Estimates, from a fitted model

Columns: ML-estimated θ_D [kelvins]; ML-estimated enthalpy of formation from the elements [eV per atom]; ML-estimated thermal conductivity [W/(m K)]; ML-estimated volume per atom [Å³]; ML-estimated bulk modulus [GPa]
ErNi0.96P0.05Sb0.95 316, -1.0, 3.2, 20.4, 100
PrGa2Ag2 257, -0.44, 26, 20.3, 81
Ta0.92Hf0.08 251, -0.03, 33, 18.51, 190
Al2GaSb3 288, -0.25, 16, 28.9, 57
Ba2Al3Si 293, -0.41, 4.0, 28.3, 42.5
Sr4Cu3Si20 422, -0.25, 11, 19.12, 86
Ag0.9Mo0.1B2 (space group P63/mmc) 537, 0.05, 24, 10.05, 172
skutterudite RuSb3 269, -0.23, 5.0, 23.7, 102
YGa4Sn2 245, -0.32, 16, 21.7, 64
GdSi1.8Ge0.2Rh2C 349, -0.74, 11, 15.10, 167
SrIr3Ge2 324, -0.56, 18, 17.59, 172
NaRh2Si2 369, -0.68, 33, 15.67, 110
Zn5Ni8B4 426, -0.29, 38, 10.39, 180
Sc0.6Tb0.4 (space group P63/mmc) 238, -0.10, 10, 27.7, 48.3
SrCu2P1.7Sb0.3 278, -0.64, 14, 18.09, 73
YNi9Au2 348, -0.19, 32, 13.13, 168
Na0.6Fe0.4V0.6O2 442, -2.2, 2.8, 12.45, 82
Dy(MnGe2)4 (space group I4/mmm) 393, -0.26, 7.0, 15.90, 106
YPd2 268, -0.8, 24, 18.25, 127
Lu0.52Sc0.48MnSi 385, -0.64, 3.8, 16.84, 111
MnAlPd2 275, -0.67, 40, 14.63, 141
La2Cu7 229, -0.15, 24, 17.57, 79
Sr1.6Ba0.4Mn2CuAs2O2 264, -1.5, 2.0, 17.81, 66
PtSb1.82Sn0.18 (space group Pnnm) 259, -0.49, 3.1, 23.0, 129
CO4 239, -0.27, 3.1, 13.61, 7.8
BaDy2CdS5 257, -2.0, 1.1, 24.2, 64
Ca2KMnRu2F15 312, -2.9, 1.5, 14.20, 44.6
HoTa6Ge6 373, -0.47, 9, 17.28, 175
CaP12Ru4 584, -0.63, 7.5, 15.18, 172
SnSiRu2 375, -0.44, 18, 14.68, 186
GdCo1.09Ni3.91 366, -0.27, 32, 13.72, 147
ScSiLi3 500, -0.40, 2.2, 16.83, 43.2